Approximate values from a learned model.

Q: What does ML-r2SCAN give for Rb<sub>2</sub>ZnO<sub>2</sub> (I4/mmm, No. 139)?
A: The Poisson's coefficient ν is 0.341.

Q: What does ML-r2SCAN give for Mg<sub>3</sub>IrIn<sub>3</sub> (P6<sub>3</sub>/mmc, No. 194)?
A: The Poisson's coefficient ν is 0.326.

Q: What does ML-r2SCAN give for MnCuIrGe (F-43m, No. 216)?
A: The Poisson's coefficient ν is 0.416.

Task: estimate the ML-r2SCAN result for Mn<sub>2</sub>Fe<sub>3</sub>IrGa<sub>2</sub> (P-4m2, No. 115).
Answer: Poisson's coefficient ν 0.333

Task: estimate the ML-r2SCAN+rVV10 result for Sr4Pd2CuZn (P-6m2).
Answer: Poisson's coefficient ν 0.329

Q: What does ML-r2SCAN give for Mg<sub>3</sub>InN (Pm-3m, No. 221)?
A: The Poisson's coefficient ν is 0.222.

Q: What does ML-r2SCAN give for BaPt3P (P4/nmm)?
A: The Poisson's coefficient ν is 0.327.

Q: What does ML-r2SCAN give for HFePt (Imma, No. 74)?
A: The Poisson's coefficient ν is 0.337.

Task: estimate the ML-r2SCAN result for Li3In3ReIrO10 (C2221).
Answer: Poisson's coefficient ν 0.303

Task: estimate the ML-r2SCAN result for Sc<sub>2</sub>Ru<sub>4</sub>Ga<sub>3</sub> (C2/m, No. 12).
Answer: Poisson's coefficient ν 0.311

Q: What does ML-r2SCAN give for Zn<sub>4</sub>PbS<sub>5</sub> (Cm, No. 8)?
A: The Poisson's coefficient ν is 0.328.

Task: estimate the ML-r2SCAN+rVV10 result for La<sub>2</sub>Au<sub>2</sub>BiSb (P3, No. 143).
Answer: Poisson's coefficient ν 0.311

Q: What does ML-r2SCAN give for TaVMoZn (Cmm2, No. 35)?
A: The Poisson's coefficient ν is 0.323.

Q: What does ML-r2SCAN give for Ra<sub>3</sub>Lu<sub>2</sub>Se<sub>7</sub> (I4/mmm, No. 139)?
A: The Poisson's coefficient ν is 0.292.

Q: What does ML-r2SCAN give for GeMgGaAl (Pmmm)?
A: The Poisson's coefficient ν is 0.366.

Q: What does ML-r2SCAN+rVV10 give for RbNdS<sub>2</sub> (R-3m, No. 166)?
A: The Poisson's coefficient ν is 0.248.

Task: estimate the ML-r2SCAN+rVV10 result for FrBi<sub>2</sub>F<sub>7</sub> (P-1, No. 2).
Answer: Poisson's coefficient ν 0.305

Q: What does ML-r2SCAN give for Pb<sub>2</sub>CaUO<sub>6</sub> (P2<sub>1</sub>/c, No. 14)?
A: The Poisson's coefficient ν is 0.284.

Q: What does ML-r2SCAN give for V<sub>2</sub>Ni<sub>4</sub>ZnP<sub>3</sub> (P-4m2, No. 115)?
A: The Poisson's coefficient ν is 0.316.

Q: What does ML-r2SCAN give for GaTaO<sub>4</sub> (gallium tantalate) (C2/m, No. 12)?
A: The Poisson's coefficient ν is 0.339.

Task: estimate the ML-r2SCAN result for Sr<sub>2</sub>NiRh<sub>3</sub>Sn<sub>4</sub> (P-4m2, No. 115).
Answer: Poisson's coefficient ν 0.413

Task: estimate the ML-r2SCAN+U result for BaMn<sub>2</sub>Am<sub>2</sub>O<sub>7</sub> (I4/mmm, No. 139).
Answer: Poisson's coefficient ν 0.287

Task: estimate the ML-r2SCAN+U result for Nd2Y3B6AsO18 (Pc).
Answer: Poisson's coefficient ν 0.298

Q: What does ML-r2SCAN give for La<sub>2</sub>CuIn (P4/mmm, No. 123)?
A: The Poisson's coefficient ν is 0.331.

Q: What does ML-r2SCAN give for YHf<sub>2</sub>Sc<sub>2</sub>Al<sub>2</sub>Ag<sub>3</sub> (Pmm2, No. 25)?
A: The Poisson's coefficient ν is 0.304.

Task: estimate the ML-r2SCAN+rVV10 result for ReO<sub>2</sub>Cl<sub>3</sub> (P2<sub>1</sub>/c, No. 14).
Answer: Poisson's coefficient ν 0.255

Task: estimate the ML-r2SCAN result for Ca<sub>3</sub>Ti<sub>10</sub>Be<sub>5</sub>Al<sub>6</sub>Si<sub>9</sub> (Cm, No. 8).
Answer: Poisson's coefficient ν 0.189

Q: What does ML-r2SCAN give for O<sub>2</sub>RhIr<sub>3</sub>Ge<sub>4</sub> (P-4m2, No. 115)?
A: The Poisson's coefficient ν is 0.360.

Task: estimate the ML-r2SCAN result for NaNd<sub>2</sub>NbO<sub>6</sub> (Pmmm, No. 47).
Answer: Poisson's coefficient ν 0.288

Q: What does ML-r2SCAN give for Ba<sub>3</sub>Pt<sub>7</sub>Cu<sub>2</sub> (R-3m, No. 166)?
A: The Poisson's coefficient ν is 0.333.

Q: What does ML-r2SCAN give for Y<sub>4</sub>Pt<sub>3</sub>Ga (F-43m, No. 216)?
A: The Poisson's coefficient ν is 0.363.

Q: What does ML-r2SCAN give for Y<sub>4</sub>MgCu<sub>3</sub> (Pmmm, No. 47)?
A: The Poisson's coefficient ν is 0.294.